ML estimates for real and hypothetical materials (not simulated directly):

With ML-r2SCAN with HSE06 band edges, we obtain for a MoNi3/AlP(001) Schottky junction (remark: this method failed a lab check) an n-type Schottky barrier height of 0.8 eV.
With ML-r2SCAN with HSE06 band edges, we obtain for a Ta2Si/ZnSe(001) Schottky junction (remark: this method failed a lab check) an n-type Schottky barrier height of 1.1 eV.
Calculations on Ni3B on InP(110) with ML-r2SCAN with HSE06 band edges (remark: this method failed a lab check) yield an n-type Schottky barrier height of 0.3 eV.
Calculations on a Pt3Sn/GaAs(100) Schottky junction with ML-r2SCAN with HSE06 band edges (remark: this method failed a lab check) yield an n-type Schottky barrier height of 0.7 eV.
With ML-r2SCAN with HSE06 band edges, we obtain for a ZrGe2/AlGaAs2(110) Schottky junction (remark: this method failed a lab check) an n-type Schottky barrier height of 0.9 eV.
Calculations on a HfRu/BeTe(001) Schottky junction with ML-r2SCAN with HSE06 band edges (remark: this method failed a lab check) yield an n-type Schottky barrier height of 1.8 eV.
With ML-r2SCAN with HSE06 band edges, we obtain for Tm on β-Ga2O3(-201) (remark: this method failed a lab check; 4f levels left out) an n-type Schottky barrier height of -0.2 eV.
With ML-r2SCAN with HSE06 band edges, we obtain for a Rh/4H-SiC(000-1) Schottky junction (remark: this method failed a lab check) an n-type Schottky barrier height of 1.2 eV.